Fr2YbAgF6 in Fm-3m
functional: ML-r2SCAN+rVV10
electron effective mass m*: 28 m₀

YS/Ga2AsP(110) Schottky contact
functional: ML-r2SCAN
γ_int: 0.35 J/m^2

non-crystalline As53Te47
functional: an ML model of a learned potential
mass density: 5.28 g/cm^3

HfRu/Si(111) Schottky contact, with interfacial In
functional: ML-r2SCAN with HSE06 band edges
remark: this method failed a lab check
electron injection barrier: 0.48 eV

intermetallic Sr4AgAu2 in Cm
functional: ML-r2SCAN
estimated E_gap: 0.00 eV

1L MoSi2N4 supported on Pb(100)
functional: ML-r2SCAN+rVV10 with HSE06 band edges
remark: this method failed a lab check
electron injection barrier: 0.20 eV

non-crystalline Al2O3-TeO2-La2O3 (molar ratio 73.2:21.4:5.4)
functional: ML-r2SCAN+rVV10
remark: a learned potential made the glass
Young's modulus of elasticity: 130 GPa

lead aluminum iodide (PbAl2I2) in R-3m
functional: ML-HSE06 with spin-orbit coupling where it matters, over all directions
electron effective mass m*: 0.31 m₀

magnesium beryllium tin oxide (MgBeSnO4) in Imma
functional: ML-HSE06 with spin-orbit coupling where it matters, over all directions
electron effective mass m*: 0.39 m₀

Rb6Y12Cu4Ag8S27 in P-1
functional: ML-r2SCAN
remark: without LO-TO splitting
highest phonon wavenumber at q = 0 (without LO–TO splitting): 335 cm⁻¹

hafnium niobium germanide (HfNbGe) in Pnma, (101) face
functional: ML-PBEsol
surface energy per unit area: 2.29 J/m^2

ordered In0.0625Ga0.9375As in P3m1
functional: ML-r2SCAN
compression modulus: 71 GPa

nickel silver arsenide (Ni3AgAs3) in P6_3/m
functional: ML-r2SCAN+rVV10
formation energy per atom: -0.12 eV atom⁻¹

rubidium plutonium oxide (Rb2Pu2O7) in Imma
functional: ML-r2SCAN+U
m_h*: 4.3 m₀

Fd-3m ZnGa2O4(110) on I-4 Cu2ZnGeTe4(001)
functional: ML-r2SCAN+rVV10 with HSE06 band edges
valence-band offset (film minus the substrate): -3.31 eV

Zr3B4S in P-6m2, (0001) face
functional: ML-r2SCAN
workfunction: 5.17 eV

amorphous AlO1.09N0.27 on a 1L MoSe2 substrate
functional: ML-r2SCAN with hybrid band edges
remark: a learned potential made the glass; this method failed a lab check
electron tunneling barrier: 1.56 eV

ZrGa/Ga2AsSb(110) Schottky contact
functional: ML-r2SCAN with HSE06 band edges
remark: this method failed a lab check
electron injection barrier: 0.04 eV

Be3Te2Se in Cc, tellurium on the beryllium site, in the growth that favours it most
functional: ML-r2SCAN+rVV10 with HSE06 band edges
remark: further charges may be stable
defect formation energy E^f for a mid-gap Fermi level: 3.18 eV

lutetium iron silicide (LuFe4Si2) in Pnnm
functional: ML-r2SCAN
shear modulus of elasticity: 78 GPa

Zr2Sc2AsHO10 in P-1, (001) face, from the bulk band edges
functional: ML-r2SCAN
VBM depth below vacuum: 7.23 eV

amorphous Ge30Si49S21
functional: ML-r2SCAN+D3
remark: a learned potential made the glass
formation energy E_f: -0.23 eV atom⁻¹

intermetallic La2Ni7 in R-3m
functional: ML-r2SCAN
shear modulus of elasticity: 45.6 GPa

Zn0.3125Cd0.25Mg0.4375S/InAs0.125P0.875 on GaAs(001)
functional: ML-HSE06 + SOC
remark: this method failed a lab check
conduction-band offset (second layer minus the first layer): -0.42 eV

yttrium nickel phosphide (Y2NiP4) in P-4m2
functional: ML-r2SCAN+rVV10
shear modulus of elasticity: 60 GPa

CaSc22TcTe24S24 in P1, (010) face
functional: ML-r2SCAN
surface energy per unit area: 0.24 J/m^2

intermetallic La3Ni3Pd2Rh in P4_1
functional: ML-r2SCAN
remark: without LO-TO splitting
highest phonon wavenumber at q = 0 (without LO–TO splitting): 199 cm⁻¹

interface of In0.0625Ga0.9375As with In0.5625Al0.0625Ga0.375P, strained to GaAs (001)
functional: ML-HSE06 + SOC
remark: this method failed a lab check
conduction-band offset (second layer minus the first layer): 0.23 eV

Au4GaGeN2 in P-6m2, neutral missing nitrogen atom, N-rich
functional: ML-r2SCAN
ΔE_f: 0.02 eV

Rb3Ta2Nb4S12 in P2/m
functional: ML-r2SCAN
compression modulus: 48.5 GPa

RbTaTeO6 in Imma, (110) surface, from the bulk band edges
functional: ML-HSE06
VBM depth below vacuum: 7.17 eV

MgSnSe3 in R-3, (11-20) surface
functional: ML-r2SCAN
VBM depth below vacuum: 6.07 eV